Estimates, from a fitted model

# ML-estimated formation enthalpy [eV/atom]; ML-estimated bulk modulus [GPa]; ML-estimated T_m [K]; ML-estimated shear modulus [gigapascals]; ML-estimated highest phonon frequency [cm⁻¹]
tetragonal KInO<sub>2</sub> (P4<sub>1</sub>2<sub>1</sub>2): -1.85, 78, 1655, 36.8, 536
Ga2BeO4: -2.52, 210, 1906, 107, 871
HgIn<sub>2</sub>: -0.06, 43, 370, 8.2, 101
CePt<sub>2</sub>: -1.05, 160, 2130, 62, 208
BaNa3O6: -1.52, 46, 954, 23.1, 855
Ti<sub>0.96</sub>V<sub>0.04</sub>O<sub>2</sub>: -3.24, 210, 2015, 93, 825
MnIr<sub>6</sub>O<sub>13</sub>: -0.99, 270, 1688, 85, 765
Na2Zn3B4O10: -2.34, 56, 1194, 29.4, 1356
CoVO<sub>4</sub>: -1.88, 90, 1453, 58, 919
In<sub>6</sub>RuSe<sub>11</sub>: -0.56, 34, 1159, 15.1, 255
Se<sub>3</sub>S<sub>7</sub>: 0.00, 10, 392, 6.9, 437
Cs<sub>6</sub>Sb<sub>5</sub>H<sub>5</sub>O<sub>16</sub>: -1.60, 25, 869, 13.5, 1841
Ho<sub>4</sub>AsS<sub>8</sub>F: -1.99, 76, 1484, 35.5, 452
Pb<sub>3</sub>IrS<sub>7</sub>: -0.36, 42, 1073, 22.5, 408
Ce<sub>0.3</sub>Tb<sub>0.7</sub>: -0.05, 32, 1249, 17.0, 145
Ag<sub>2</sub>GeO<sub>3</sub>: -1.01, 79, 1026, 17.7, 793
SrSnF6: -3.28, 23, 1144, 16.1, 622
Ag6As4Se9: -0.14, 38, 738, 13.1, 253
K<sub>2</sub>GeBr<sub>6</sub>: -1.30, 14, 721, 6.6, 252
rhombohedral Tb<sub>6</sub>Pd<sub>4.17</sub>Ga<sub>2.83</sub> (R-3m): -0.89, 90, 1399, 28.6, 189
InFe: 0.02, 80, 1209, 42.1, 241
Eu<sub>5</sub>Sn<sub>3</sub>: -0.82, 35, 1559, 22.7, 141
Rb<sub>2</sub>AgCeCl<sub>6</sub>: -2.16, 24, 933, 9.3, 255
monoclinic SnCl<sub>4</sub> (C2/c): -1.07, 8, 294, 4.61, 397
TmSeF: -3.11, 69, 1852, 38.5, 348
LaMn<sub>12</sub>: -0.04, 100, 1493, 64, 318
Cr<sub>2</sub>Se<sub>4</sub>O<sub>11</sub>: -1.31, 35, 1061, 24.9, 921
K<sub>2</sub>ZrI<sub>6</sub>: -1.37, 12, 897, 6.0, 200
PtH: 0.09, 210, 1032, 51, 739
GeSH2O5 (C2/c): -1.41, 36, 656, 24.9, 2431
trigonal AlSBr (P3m1): -1.38, 15, 866, 9.7, 552
GePdRu<sub>2</sub>: -0.22, 230, 1627, 84, 246